## HgAl4P4Se (R3m)
ML-r2SCAN and r2SCAN+rVV10 results
high-frequency dielectric constant: 7.88

## ordered Zn0.25Cd0.75O (Cmm2)
ML-HSE06, on the structure from r2SCANh results
ε∞ (HSE06): 4.86

## Tl2SeTe2S6 (P-3)
ML-r2SCAN and r2SCAN+rVV10 results
high-frequency dielectric constant: 10.5

## AgInGeS4 (I-4)
ML-r2SCAN and r2SCAN+rVV10 results
high-frequency dielectric constant: 5.81

## LiBiS2 (P-3m1)
ML-HSE results
high-frequency dielectric constant: 8.6

## Ba2Hf(SO3)4 (P21/c)
ML-r²SCAN results
high-frequency dielectric constant: 3.02

## NaCoTaO4 (C2/m)
ML-HSE results
high-frequency dielectric constant: 3.54

## AlSCN (P-1)
ML-r²SCAN results
high-frequency dielectric constant: 3.87